compound, symmetry, case, functional, heat-capacity-weighted mean anharmonic linewidth relative to frequency (%)
CaMg2P2, P-3m1, at 300 K, ML-r²SCAN, 1.10
Sr8ScSi2O14, C2, at 300 K, ML-r²SCAN, 4.85
La4CuSi4O15, P63/mmc, at 300 K, ML-r²SCAN, 3.64
AgEuPS4, I41/acd, at 300 K, ML-r²SCAN, 4.92
LaBi3Se6, P3, at 300 K, ML-r²SCAN+rVV10, 4.17
Ba2PoO4, I4/mmm, at 300 K, ML-r²SCAN, 7.77
KRbHfMgS4, P-1, at 300 K, ML-r²SCAN, 4.68
Zn2(NO4)(OH), P-1, at 300 K, ML-r²SCAN, 5.89